# A fitted model's guesses for known or invented materials

| formula | space group | case | theory | result |
|---|---|---|---|---|
| Ge4Br3Cl | C2/c, No. 15 | - | ML-r²SCAN+D4 | rigidity modulus 8 GPa |
| TaMoNi14 | P4/mmm, No. 123 | (110) facet | ML-GGA-PBEsol | surface energy γ 2.7 J/m² |